# Predictions of a model fitted to DFT (not calculations)

We ran ML-r²SCAN+rVV10 on W(110)/Ti-terminated 211 MAX-structured Ti₂AlN(0001) (remark: this method failed a lab check) and found that its contact angle (CA) is 57 deg.
When Al2 Ge1 Mn1 in #10 is calculated with ML-r2SCAN, the cell volume per atom is 15.6 Å³ per atom.